# Approximate values from a learned model for possibly hypothetical materials (not first-principles results)

- tetragonal sodium cobalt pyrophosphate: ML-r2SCAN+U+rVV10 estimated energy gap 4.0 eV
- YScO3/PbHfxSn1−xO3 (x = 0.25) heterojunction (substrate: SrSnO3(001)): an ML model of a dielectric-dependent hybrid with spin–orbit coupling (remark: this method failed a lab check) band offset CBM(PbHf0.25Sn0.75O3) − CBM(YScO3) -2.4 eV
- LaCrIrP2 in P4/nmm, No. 129: ML-r²SCAN formation enthalpy -1.1 eV atom⁻¹
- Rb2PtCl6(111) [Fm-3m]/CdTe(110) [F-43m] stack: ML-r2SCAN+rVV10 with HSE06 band edges band offset VBM(Rb2PtCl6) − VBM(CdTe) -2.2 eV
- amorphous Te59B22Zr19 oxide: ML-r2SCAN+rVV10 (remark: a learned potential made the glass) elastic modulus (E) 52 GPa
- MgGeP2 in I-42d, Mg and P on each other's sites, charge: 0: ML-r2SCAN+rVV10 energy required to interchange two atoms on nearby lattice sites 3.2 eV
- interface between CrHf and a-HfSiO4: ML-r²SCAN (remark: a learned potential made the glass; this method failed a lab check) effective metal work function 3.9 eV
- BL Zn2Al2Te5: ML-r2SCAN+rVV10 (remark: this method failed a lab check) interfacial work of separation 0.27 J/m²
- Bi3SbSe3 in P2_1/m, No. 11, V_Se^0, at the Se-rich extreme: ML-r²SCAN E_form 1.5 eV
- Sc3SnN2 in P63/mmc: ML-r²SCAN bulk resistivity at room temperature 20 μΩ·cm
- ZrTiPdW8O13 in P-1, No. 2: ML-HSE06 estimated energy gap 0.8 eV
- Al4Zn16Ga9As3H8 in P4/nmm, No. 129: ML-r²SCAN modulus of rigidity 31 GPa
- GeV4Te4S4 in F-43m, No. 216: ML-r²SCAN modulus of rigidity 29 GPa
- amorphous Pt67Al33 oxynitride with 47% N: ML-r²SCAN (remark: a learned potential made the glass) zero-frequency dielectric constant 16
- Y impurity in Ag at T = 400 K: ML-r²SCAN free energy of grain boundary segregation -0.5 eV
- Al2O3(01-12) [R-3c]/Li2O(111) [Fm-3m] stack: ML-r2SCAN+rVV10 with HSE06 band edges band offset VBM(Al2O3) − VBM(Li2O) -0.7 eV